Note: every value here is a machine-learned estimate of the named method's result; none was calculated or measured. Some random noise has been added.

Density functional theory with ML-estimated HSE06 puts the complex binding energy (neutral defects, energy released on pairing) for a vacancy of Sn next to interstitial Ti in alpha-SnO (P4/nmm) at about 2.89 eV.
In the case of Al-site Zr neighboring O-site Sb in θ-Al2O3, the binding energy Eb (positive = bound) for neutral pair from neutral constituents from ML-estimated HSE06 is 3.0 eV.
Using ML-estimated HSE06, we find that the pairing energy (neutral defects, > 0 is attractive) for a Na_i-Pd_i pair in anatase TiO2 is 0.8 eV.
As for the La$_\text{In}$–Se$_\text{O}$ complex in bixbyite In$_2$O$_3$ (Ia$\bar{3}$), the binding energy E$_b$ (neutral defects, positive if bound) with ML-estimated HSE06 comes out at 0.0 eV.
In the ML-estimated HSE06 description of Ge on Si's site next to Te on O's site in Si2N2O (Cmc21), the binding energy (positive if they attract) (between neutral defects) is 0.5 eV.
ML-estimated HSE06 | the Pt<sub>i</sub>-Ni<sub>B</sub> complex in cubic BAs (F-43m) | pairing energy (energy cost of separating the pair) for neutral defects | about 1.77 eV
The entry for a vacancy of Si next to Pd on Si's site in α-quartz SiO2 (P3221) records the ML-estimated HSE06 binding energy (positive if they attract) (between neutral defects) as 3.1 eV.
The ML-estimated HSE06 data give the binding energy of the complex (energy released on pairing) for neutral defects for S at an interstitial site adjacent to S at an interstitial site in boron nitride (F-43m, #216) as 4.3 eV.
Result for the iron interstitial complexed with the zirconium interstitial in hexagonal BN, ML-estimated HSE06 level, pair binding energy (neutral defects, positive if bound): 2.41 eV.
